Approximate values from a learned model (not first-principles results):

triclinic BaV2O2F8 (P-1, no. 2)
functional: ML-r²SCAN and r²SCAN+rVV10
ε(0): 7.6

tetragonal Cu2Bi2P4O15 (P4mm, no. 99)
functional: ML-r²SCAN and r²SCAN+rVV10
ε(0): 11.7

monoclinic HfTiIr2As2 (Pm, no. 6)
functional: ML-r2SCAN
ε(0): 24.5

triclinic Hf3SnO8 (P-1, no. 2)
functional: ML-r2SCAN
ε(0): 18.3